Estimates from a network trained on simulations (not simulated directly).

Task: estimate the ML-DFT-r2SCAN result for cubic Y3Rh4In4 [I-43m, No. 217].
Answer: formation energy -0.66 eV per atom

Task: estimate the ML-DD-RSH-CAM result for a selenium-on-beryllium antisite in rhombohedral ordered BeTe0.75Se0.25 [R3m, No. 160] (remark: further charges may be stable).
Answer: transition level above valence band (+1/0) 0.35 eV

Q: What does ML-r2SCAN with HSE06 band edges give for a substitutional phosphorus impurity at the sulfur site in rhombohedral Li2Si3S [R3m, No. 160] (remark: further charges may be stable)?
A: The transition level above valence band (+1/0) is 0.01 eV.

Q: What does ML-r2SCAN+rVV10 give for triclinic TiMoO4F2 [P1, No. 1]?
A: The hole mass is 3.3 m_e.